Machine-learning estimates, not calculations

Crystal & Symmetry & Case & Functional & Remark & Result \\
\hline
carbon (C) & #227 & substitutional Ge paired with an interstitial Be atom & ML-estimated HSE & - & pairing energy for E$_{F}$ at the CBM (energy cost of separating the pair) 0.07 eV \\
silicon (Si) & - & interstitial Fe atom paired with an interstitial Fe atom & ML-predicted HSE & - & pairing energy for E$_{F}$ at midgap (energy cost of separating the pair) 0.18 eV \\
aluminum nitride (AlN) & - & Sn at the Al position paired with an interstitial Cl atom & ML-estimated HSE & shallow levels aren't counted & (0/2−) level relative to the valence band maximum 4.81 eV \\
ordered Hf$_{0.5}$Zr$_{0.5}$O$_{2}$ & #7 & Ti at the Hf position paired with W at the Hf position, ordered mixed crystal & surrogate HSE & shallow levels aren't counted & (4−/5−) level's depth below the conduction band minimum 0.08 eV \\
2H-tungsten diselenide & - & Sn at the W position paired with an interstitial H atom & estimated HSE & - & pairing energy for $\mathrm{Sn_{W}}^{-}$ + $\mathrm{H_{i}}^{+}$ ⇌ ($\mathrm{Sn_{W}}$–$\mathrm{H_{i}}$)$^{0}$ (energy cost of separating the pair) 0.61 eV \\
h-boron nitride & #194 & vacant N site paired with an interstitial Cu atom & ML-estimated HSE & shallow levels aren't counted & (0/−) level relative to the valence band maximum 4.88 eV \\
rutile tin dioxide & #136 & Ta at the Sn position paired with an interstitial C atom & ML-predicted HSE & - & pairing energy for $\mathrm{Ta_{Sn}}^{+}$ + $\mathrm{C_{i}}^{2+}$ ⇌ ($\mathrm{Ta_{Sn}}$–$\mathrm{C_{i}}$)$^{3+}$ (energy cost of separating the pair) -0.31 eV \\
HfSiO4 & I41/amd & S migration by the vacancy mechanism, zircon-type, on O's site, paired with a vacancy of O, charge +1 & surrogate r²SCAN & - & migration barrier 3.29 eV \\
monoclinic ZrO2 & P21/c & Ge on Zr's site next to Lu on Zr's site & surrogate HSE & shallow levels aren't counted & (0/−) level's depth below the conduction band minimum 4.34 eV \\
theta-aluminum oxide & - & Se at the O position paired with an interstitial Cr atom & ML-predicted HSE & shallow levels aren't counted & (0/−) level relative to the valence band maximum 6.21 eV \\
alpha-quartz silica & - & Fe at the Si position paired with a vacant Si site & estimated HSE & - & pairing energy for $\mathrm{Fe_{Si}}^{+}$ + $\mathrm{Va_{Si}}^{0}$ + h⁺ ⇌ ($\mathrm{Fe_{Si}}$–$\mathrm{Va_{Si}}$)$^{2+}$ (energy cost of separating the pair) 2.15 eV \\
IGZO (InGaZnO$_{4}$) & #10 & Li at the Ga position paired with Na at the Ga position, ordered mixed crystal & ML-estimated HSE & shallow levels aren't counted & (2−/3−) level relative to the valence band maximum 1.75 eV \\
aluminum arsenide (AlAs) & - & I at the As position paired with an interstitial H atom & ML-HSE & - & pairing energy for E$_{F}$ at the VBM (energy cost of separating the pair) -0.65 eV \\
hexagonal La2O3 & P-3m1 & Te on O's site next to a vacancy of La & surrogate HSE & - & pairing energy for $\mathrm{Te_{O}}^{4+}$ + $\mathrm{Va_{La}}^{-}$ ⇌ ($\mathrm{Te_{O}}$–$\mathrm{Va_{La}}$)$^{3+}$ (energy cost of separating the pair) 5.93 eV \\
4H-SiC & P63mc & Cd on C's site next to Ge on C's site & estimated HSE & shallow levels aren't counted & (−/2−) level relative to the valence band maximum 2.19 eV \\
gallium nitride (GaN) & - & Ag at the Ga position paired with an interstitial F atom & surrogate HSE & - & pairing energy for $\mathrm{Ag_{Ga}}^{2-}$ + $\mathrm{F_{i}}^{-}$ ⇌ ($\mathrm{Ag_{Ga}}$–$\mathrm{F_{i}}$)$^{3-}$ (energy cost of separating the pair) -0.56 eV \\